Surrogate-model predictions

## Fm-3m Ag(111) on Fd-3m ZnGa2O4(111)
ML-r²SCAN+rVV10 results
remark: this method failed a lab check: work of separation
work of separation (WoS): 1.82 J/m²

## P4/mbm Mo3B2(100) on Pm-3m ScRh3(100)
ML-r²SCAN+rVV10 results
work of separation (WoS): 5.28 J/m²

## fcc Pt(100) covered by cubic HfRu(100)
ML-r²SCAN+rVV10 results
work of separation (WoS): 6.59 J/m²

## cubic Ir(111) covered by rhombohedral Ni₃C(101̄4)
ML-r²SCAN+rVV10 results
work of separation (WoS): 4.37 J/m²

## monoclinic Pb₂O₃(101̄) covered by monoclinic Al₂O₃(100)
ML-r²SCAN+rVV10 results
work of separation (WoS): 0.96 J/m²

## cubic Co₂MnSi(110) covered by rhombohedral Ni₃Se₂(101̄1)
ML-r²SCAN+rVV10 results
work of separation (WoS): 2.04 J/m²

## tetragonal MgSiAs₂(001) covered by cubic GaAs(100)
ML-r²SCAN+rVV10 results
work of separation (WoS): 1.89 J/m²

## fcc Pd(100) covered by cubic LuMg(100)
ML-r²SCAN+rVV10 results
work of separation (WoS): 4.83 J/m²